strontium fluoride (111) on top of barium fluoride (110), lattice match 3 was studied in ML-r2SCAN+rVV10 with HSE06 band edges, where its hole barrier from SrF2 into BaF2 equals -0.12 eV.
Within ML-r2SCAN+rVV10 with HSE06 band edges, ruthenium diantimonide (101) on top of tetragonal zirconia(100) is found to have a hole barrier from RuSb2 into ZrO2 of 3.61 eV.
Within ML-r2SCAN+rVV10 with HSE06 band edges, Immm Na2PtO2(010) on Cmc21 BaMgF4(010), fit 2 is found to have a hole barrier from Na2PtO2 into BaMgF4 of 5.53 eV.
Pca21 ZrO2(100) on Pnma LaYO3(110) was studied in ML-r2SCAN+rVV10 with HSE06 band edges, where its hole barrier from ZrO2 into LaYO3 equals -0.78 eV.
Within ML-r2SCAN+rVV10 with HSE06 band edges, C2/c ZnSiO3(010) on Pnma SrH2(100) is found to have a hole barrier from ZnSiO3 into SrH2 of -2.10 eV.
Within ML-r2SCAN+rVV10 with HSE06 band edges, LaAsTe(100) on top of cubic zinc sulfide (110) is found to have a hole barrier from LaAsTe into ZnS of 2.43 eV.
Within ML-r2SCAN+rVV10 with HSE06 band edges, P21/c SrNb2O6(010) on R-3m RbTbSe2(10-14) (remark: 4f levels left out) is found to have a hole barrier from SrNb2O6 into RbTbSe2 of -2.98 eV.
SrMg2N2(0001) on top of Nb2Se9(001) was studied in ML-r2SCAN+rVV10 with HSE06 band edges, where its hole barrier from SrMg2N2 into Nb2Se9 equals 0.21 eV.